Machine-learning estimates, not calculations

[estimated r²SCAN+rVV10] cubic Rh (111)/cubic Cu (100) interface: work of separation = 3.99 J/m²
[estimated r²SCAN+rVV10] P6/mmm NdGa2(10-11) on P63/mmc Sr(0001): work of separation = 1.52 J/m²
[estimated r²SCAN+rVV10] Rh (001) deposited on NaCl (001) (remark: this method failed a lab check: a work of adhesion's change between two substrates): work of separation = 0.6 J/m²
[estimated r²SCAN+rVV10] P-4m2 Ga2AsP(001) [zincblende (100)] on P-3m1 CaZn2P2(10-11): work of separation = 0.92 J/m²
[estimated r²SCAN+rVV10] Fm-3m Al(110) on Pm-3m TmTl(110): work of separation = 1.84 J/m²
[estimated r²SCAN+rVV10] Sr (001) deposited on HfGeO₄ (112) (remark: this method failed a lab check: a work of adhesion's change between two substrates): work of separation = 2.36 J/m²
[estimated r²SCAN+rVV10] monoclinic HfS₃ (001)/cubic Ag₃PO₄ (110) interface: work of separation = 0.55 J/m²
[estimated r²SCAN+rVV10] cubic ScPd₃ (100)/rhombohedral B₁₃C₂ (0001) interface: work of separation = 3.75 J/m²
[estimated r²SCAN+rVV10] rhombohedral MoB₂ (01-12)/hexagonal Tb (0001) interface: work of separation = 3.9 J/m²
[estimated r²SCAN+rVV10] hexagonal Hf₅Ge₃ (10-10)/tetragonal V₃S (100) interface: work of separation = 3.95 J/m²
[estimated r²SCAN+rVV10] hexagonal NbSi₂ (10-10)/orthorhombic WTe₂ (001) interface: work of separation = 1.23 J/m²
[estimated r²SCAN+rVV10] orthorhombic Fe₃Al₂Si₄ (001)/monoclinic TaSb₂ (001) interface: work of separation = 3.41 J/m²